| crystal | functional | remark | result |
|---|---|---|---|
| HgCdTe (Hg content 12.5%)–CdSeTe (Te content 81.25%) heterointerface, coherently strained to (001)-oriented CdTe | ML-HSE06 with spin–orbit coupling | this method failed a lab check | VBO (Hg0.125Cd0.875Te relative to CdSe0.1875Te0.8125) 0.11 eV |
| glassy Ta0.59Hf0.37N0.04 | ML-r²SCAN | a learned potential made the glass | density 14.95 g/cm^3 |